Formula & Space group & Method & Birefringence in the long-wavelength limit \\
\hline
monoclinic Sr2BaWO6 & #14 & ML-r2SCAN shifted to the HSE06 gap with spin–orbit coupling & 0.0241 \\
triclinic Ag12Au4Te7Se & #1 & ML-r2SCAN shifted to the HSE06 gap & 0.252 \\
triclinic Sr3NpTi2W2O15 & #2 & ML-r2SCAN+U shifted to the HSE06 gap & 0.117 \\
triclinic C15H13Cl2NOS & #2 & ML-r2SCAN shifted to the HSE06 gap & 0.30 \\
AlBAu2Br3F3 & C2/m & ML-r2SCAN+rVV10 shifted to the HSE06 gap & 0.74 \\
BaLaF5 & C2/c & ML-r2SCAN shifted to the HSE06 gap & 0.0184 \\
C5H7F3OS2 & P-1 & ML-r2SCAN+rVV10 shifted to the HSE06 gap & 0.198 \\
tetragonal Ca4Hf3TiO12 & #107 & ML-r2SCAN shifted to the HSE06 gap & 0.0159 \\
tetragonal rubidium tetrafluorozincate (Rb2ZnF4) & #139 & ML-r2SCAN shifted to the HSE06 gap & 0.0020 \\
orthorhombic RbHgAlF6 & #74 & ML-r2SCAN shifted to the HSE06 gap & 0.0206 \\
C18H10Cl2Ta2S2 & P-1 & ML-r2SCAN+rVV10 shifted to the HSE06 gap & 0.41 \\
orthorhombic MgCd7Fe2Se10 & #67 & ML-r2SCAN+rVV10 shifted to the HSE06 gap & 0.037 \\
trigonal Cs3BeGe2Br9 & #164 & ML-r2SCAN+rVV10 shifted to the HSE06 gap & 0.0102 \\
trigonal CsCdSnSbBr8 & #149 & ML-r2SCAN+rVV10 shifted to the HSE06 gap & 0.0209 \\
C6H6Cl2FeB2S2 & C2/c & ML-r2SCAN+rVV10 shifted to the HSE06 gap & 0.158 \\
CsLi2PS4 & I-42m & ML-r2SCAN shifted to the HSE06 gap & 0.0161 \\
tetragonal TlBS2 & #84 & ML-r2SCAN+rVV10 shifted to the HSE06 gap & 0.133 \\
triclinic Si3GeW3S2O23 & #2 & ML-r2SCAN+rVV10 shifted to the HSE06 gap & 0.074 \\
trigonal Sr2Ga2Se3S2 & #164 & ML-r2SCAN+rVV10 shifted to the HSE06 gap & 0.077 \\
monoclinic SnSbS2I & #12 & ML-r2SCAN+rVV10 shifted to the HSE06 gap & 0.61 \\
triclinic Be28H20Cl6Te4 & #2 & ML-r2SCAN+rVV10 shifted to the HSE06 gap & 0.117 \\
layered perovskite dipotassium tetrafluorozincate & - & ML-r2SCAN shifted to the HSE06 gap & 0.0025 \\
trigonal CoBPO4(OH)2 & #152 & ML-r2SCAN+U+rVV10 shifted to the HSE06 gap & 0.0213 \\
Sr2ScWO6 & P1 & ML-r2SCAN+U shifted to the HSE06 gap & 0.064 \\
Ho2O2(SnN2) & P-3m1 & ML-r2SCAN shifted to the HSE06 gap & 0.072 \\
monoclinic Ca2NiPdO6 & #12 & ML-r2SCAN shifted to the HSE06 gap & 0.35 \\
monoclinic Sr2Mn(HPO4)2(H2PO4)2 & #14 & ML-r2SCAN+U shifted to the HSE06 gap & 0.036 \\
rhombohedral barium hexafluorostannate (BaSnF6) & #166 & ML-r2SCAN shifted to the HSE06 gap & 0.0209 \\
monoclinic ScBiS3 & #11 & ML-r2SCAN+rVV10 shifted to the HSE06 gap & 0.231 \\
monoclinic PrV2O6(PO3) & #7 & ML-r2SCAN shifted to the HSE06 gap & 0.092 \\
Sn4Zr3TiO12 & I4mm & ML-r2SCAN shifted to the HSE06 gap & 0.053 \\
monoclinic Ba3Ti2VO9 & #12 & ML-r2SCAN+U shifted to the HSE06 gap & 0.060 \\